Estimates for ideal, clean interfaces

film of TaC(100) [Fm-3m] on B6As(10-11) [R-3m] by ML-estimated r2SCAN+rVV10 (remark: this method failed a lab check: work of separation) => work of separation W_sep 1.58 J m⁻²